formula & symmetry & case & functional & remark & result \\
\hline
AgSb0.25Ta0.75O3/LaInO3 interface on a (001) KNb0.25Sb0.75O3 substrate & - & - & an ML model of a dielectric-dependent hybrid + SOC & this method failed a lab check & valence-band offset (AgTa0.75Sb0.25O3 minus LaInO3) 0.23 eV \\
monolayer GaTe on TiSe2 & - & - & ML-r2SCAN+rVV10 & - & Wad (unrelaxed) 0.25 J m⁻² \\
monoclinic Ca3Zr2O6(OH)2·2H2O & No. 9 & - & ML-r²SCAN & - & optical dielectric constant calculated with r2SCAN 3.29 \\
Ta3Al3PdSO16 & P-4n2 & - & ML-r²SCAN & - & effective hole mass 7.2 mₑ \\
BaMg3Ti4CdO20 & Pnnm & - & ML-r2SCANh & - & ε(0) 12.9 \\
orthorhombic ordered Mg0.5Zn0.5Te & No. 26 & - & ML-r2SCAN and r2SCAN+rVV10 & - & ε(0) 8.6 \\
La2AlZn6Pt2N3 & P-6m2 & - & ML-r²SCAN & - & resistivity ρ at 300 K 38.3 uOhm cm \\
V3MoCo2 & P-3m1 & (11-21) surface & ML-r²SCAN & - & E_vac − EF 4.06 eV \\